Within ML-r2SCAN+rVV10, BL InSnTe3 (remark: this method failed a lab check) is found to have a work of separation of 0.303 J/m².